Surrogate-model predictions

the platinum (111)/fluorite-structured barium fluoride (110) interface was studied in surrogate r2SCAN+rVV10 (remark: this method failed a lab check: a work of adhesion's change between two substrates), where its work of separation equals 0.49 J/m².
P-3m1 CaCd2As2(10-11) on Pnma LaAsTe(001) was studied in surrogate r2SCAN+rVV10, where its work of separation equals 0.91 J/m².
Pm-3m Na3OCl(100) on I4/mmm K2UO4(001) was studied in surrogate r2SCAN+rVV10, where its work of separation equals 0.69 J/m².
NbGa₃ (112) grown on ZrGeTe₄ (010) was studied in surrogate r2SCAN+rVV10 (remark: this method failed a lab check: work of separation), where its work of separation equals 0.6 J/m².
Within surrogate r2SCAN+rVV10, R-3c Zr3O(10-11) on Pnma LaScO3(100) (remark: this method failed a lab check: work of separation) is found to have a work of separation of 1.81 J/m².
body-centered cubic tungsten (110) grown on bismuth ferrite (112̄0) was studied in surrogate r2SCAN+rVV10 (remark: this method failed a lab check: work of separation), where its work of separation equals 3.27 J/m².
Zr₅Al₃C (101̄0) grown on ditungsten boride (211) was studied in surrogate r2SCAN+rVV10, where its work of separation equals 4.16 J/m².
Within surrogate r2SCAN+rVV10, LaZn (110) grown on aluminum (110) is found to have a work of separation of 2.01 J/m².
zinc thioaluminate (110) grown on lithium sulfide (110) was studied in surrogate r2SCAN+rVV10, where its work of separation equals 0.57 J/m².
P63/mmc MnAs(10-10) on I4/mmm TiAl3(001) was studied in surrogate r2SCAN+rVV10, where its work of separation equals 2.31 J/m².
Within surrogate r2SCAN+rVV10, the cerium (001)/Al-terminated 312 MAX-structured titanium aluminum carbide 312 (0001) interface (remark: this method has passed no lab check, and failed one on pairs that react) is found to have a work of separation of 2.56 J/m².
yttrium diboride (112̄0) grown on boron phosphide (110) was studied in surrogate r2SCAN+rVV10 (remark: this method failed a lab check: work of separation), where its work of separation equals 2.28 J/m².